Surrogate-model predictions

CuZn(110) on Si3N4(10−10) (β-silicon nitride structure) / ML-r2SCAN+rVV10 (remark: this method failed its lab check) / work of separation 1.56 J/m²